Machine-learning estimates, not calculations

- zinc-blende GeSi [#216], (P_{Ge}–Na_{i}) defect complex, ordered alloy: surrogate HSE06 hybrid DFT pairing energy (neutral pair from neutral constituents, energy released on pairing) 0.24 eV
- rutile (O2Ti), (As_{Ti}–Si_{Ti}) defect complex: ML-estimated HSE06 hybrid DFT pairing energy (As_{Ti}^{•} + Si_{Ti}^{×} → (As_{Ti}-Si_{Ti})^{•}, energy released on pairing) 0.13 eV
- θ-Al2O3, (Cr_{i}–F_{i}) defect complex: surrogate HSE06 hybrid DFT pairing energy (neutral pair from neutral constituents, energy released on pairing) 4.32 eV
- HfO4Zr [#7], (Na_{Zr}–H_{i}) defect complex, ordered alloy: ML-estimated HSE06 hybrid DFT pairing energy (Fermi level at the conduction band minimum, energy released on pairing) 0.12 eV